Q: What does ML-DFT-r2SCAN give for ZrCl4 (space group P42/m) (at 300 K)?
A: The lattice thermal conductivity κl in the absence of isotopic disorder is 0.88 W/(m K).

Task: estimate the ML-r2SCAN+rVV10 result for ordered Ba₀.₅Sr₀.₂₅Ca₀.₂₅Se (space group P2/m, monoclinic) (at a temperature of 300 K).
Answer: lattice thermal conductivity κl in the absence of isotopic disorder 4.7 W/(m K)

Q: What does ML-DFT-r2SCAN give for RhPrS₃ (space group Pnma, orthorhombic)?
A: The directionally averaged lattice thermal conductivity κl at 300 K for a monoisotopic composition (Peierls–Boltzmann equation, r2SCAN) is 5.7 W/(m K).

Task: estimate the ML-DFT-r2SCAN result for Mg₃PN (space group Pm3̄m, cubic) (at a temperature of 300 K).
Answer: lattice thermal conductivity κl in the absence of isotopic disorder 9.9 W/(m K)

Task: estimate the ML-DFT-r2SCAN result for LaSb₃S₆ (space group P2₁/m, monoclinic) (at a temperature of 300 K).
Answer: lattice thermal conductivity κl in the absence of isotopic disorder 1.32 W/(m K)

Q: What does ML-DFT-r2SCAN give for Ga₂InRu (space group P4̄2₁m, tetragonal)?
A: The directionally averaged lattice thermal conductivity κl at 300 K for a monoisotopic composition (Peierls–Boltzmann equation, r2SCAN) is 4.5 W/(m K).

Q: What does ML-DFT-r2SCAN give for Cu₃CsS₂ (space group P3̄m1, trigonal) (temperature: 300)?
A: The directionally averaged lattice thermal conductivity κl at 300 K for a monoisotopic composition (Peierls–Boltzmann equation, r2SCAN) is 1.23 W/(m K).

Q: What does ML-r2SCAN+rVV10 give for GdRbS₂ (space group P6₃/mmc, hexagonal) (at a temperature of 300 K)?
A: The lattice thermal conductivity κl in the absence of isotopic disorder is 4.3 W/(m K).